Estimated by a model fitted to DFT

Compound	System	Theory	Association energy for Li_Si(0) + v_O(+2) → Li_Si–v_O(+2) [eV]
α-quartz SiO2	Li_Si-V_O pair	ML-estimated HSE06	2.98